A fitted model's guesses for known or invented materials:

According to ML-r²SCAN, the dilute limit of Ti doping in aluminum has a solution energy referenced to the solute's elemental chemical potential of -1.15 eV. At the ML-r²SCAN level, CoGa8(BF4)7F4 [P1] shows a heat of formation of -2.55 eV/atom. According to ML-r²SCAN, Ga4V2O11 [P21/c] has a static dielectric constant κ of 10.2. At the ML-r²SCAN level, amorphous La2O3-ZrO2-Nb2O5-Bi2O3 (23.8 mol% La2O3, 20 mol% Nb2O5 and 10 mol% Bi2O3, balance ZrO2) (remark: a learned potential made the glass) shows a static dielectric constant of 24.2.